Estimates from a network trained on simulations for possibly hypothetical materials:

| formula | space group | case | theory | remark | result |
|---|---|---|---|---|---|
| 1L-phosphorene supported on iridium(100) | - | - | ML-r²SCAN+rVV10 | - | unrelaxed work of adhesion 4.62 J m⁻² |
| rhodium(001) coating on barium oxide (001) | - | - | ML-r²SCAN+rVV10 with HSE06 band edges | - | Ec − EF at the interface 1.45 eV |
| C8H7Co2O6P | No. 2 | - | ML-hybrid DFT (HSE06) | - | estimated band gap 3.90 eV |
| Zr2Mn30Cr3 | P41 | - | ML-DFT (r2SCAN) | - | estimated band gap 0.00 eV |
| Pt3Zn on top of 6H-SiC(0001) | - | - | ML-r²SCAN with HSE06 band edges | this method failed a lab check | Ec − EF at the interface 1.64 eV |
| calcium orthostannate (Ca2SnO4) | No. 14 | neutral vacant calcium site (Va_Ca), Ca-rich regime | ML-DFT (r2SCAN) | - | formation energy E_f 9.34 eV |
| crystalline HfTiN2 gate electrode on a-Al2O3, interfacial oxygen 4.5 nm⁻² | - | - | ML-DFT (r2SCAN) | a learned potential made the glass | unrelaxed W_sep 4.41 J m⁻² |
| Po2O3F2 (001) surface | No. 2 | from the bulk band edges | ML-r²SCAN+rVV10 | - | E_vac − E_VBM 7.38 eV |